| crystal | space group | case | functional | E_vac − E_VBM [eV] |
|---|---|---|---|---|
| calcium chromate (CaCrO4) | P2_1/c, No. 14 | (012) slab, from the bulk band edges | ML-r²SCAN | 8.05 |
| NiHfTeO6(101) slab | Pmmn, No. 59 | from the bulk band edges | ML-r2SCAN+U | 7.20 |
| BaMnPF(102) slab | P4/nmm, No. 129 | from the bulk band edges | ML-r²SCAN | 3.37 |
| Ti3SnO8 | Immm | (010) surface, from the bulk band edges | ML-HSE | 8.49 |
| BaCaBe4N4 | P4/nbm | (100) surface, from the bulk band edges | ML-r²SCAN | 2.98 |
| SrLaAuTe2Se | Cmcm | (100) surface, from the bulk band edges | ML-r2SCAN+rVV10 | 4.52 |
| PtS2O5(001) slab | Pbcn, No. 60 | from the bulk band edges | ML-r²SCAN | 6.12 |
| Ba2CuSn2F12(100) slab | Cmce, No. 64 | from the bulk band edges | ML-HSE | 6.93 |
| C16H8Cl2N6NiO4 | P-1 | (-111) surface, from the bulk band edges | ML-HSE | 6.82 |
| BiRuF6(10-11) slab | R-3, No. 148 | from the bulk band edges | ML-HSE | 7.24 |
| Mg2CoN2(101) slab | I4/mmm, No. 139 | from the bulk band edges | ML-HSE | 4.14 |
| Rb2AgTaS4 | Fddd | (311) surface, from the bulk band edges | ML-r2SCAN+rVV10 | 5.33 |
| LaScNi2Bi2(110) slab | I-42d, No. 122 | from the bulk band edges | ML-HSE | 3.58 |
| Al2Te3O12(11-3) slab | P2_1/c, No. 14 | from the bulk band edges | ML-r²SCAN | 8.46 |
| CdScPS(11-20) slab | R3m, No. 160 | from the bulk band edges | ML-r²SCAN | 4.96 |
| KY2Mn2P2S11(22-1) slab | C2, No. 5 | from the bulk band edges | ML-HSE | 6.23 |